These calculated values have been blurred a little, so none is exact

* monoclinic ZrO2 (space group P21/c), Sc_Zr-Ti_Zr complex: approximate HSE06 (remark: the host may rearrange around Sc_Zr–Ti_Zr(+1)) ε(+1/0) referenced to the valence band edge 0.65 eV
* diamond cubic Si (space group Fd-3m), H_i interstitial beside Sb at a Si site: approximate HSE06 transition level above valence band (+2/0) 0.19 eV
* CuAu-I ordered InGaAs2, missing indium atom beside a silicon atom occupying a gallium site, an ordered alloy: approximate HSE06 (remark: Si_Ga–v_In(-1) can rearrange into a lower defect; Si_Ga–v_In can rearrange into a lower defect) E(0/-1) − E_VBM -0.26 eV
* zinc-blende GaSb, substitutional Ga on the Sb site paired with one Ga atom in place of a host Sb atom at nearest-neighbour distance: approximate HSE06 (remark: at or just beyond a band edge in HSE06) transition level for -3/-4 relative to the VBM 0.59 eV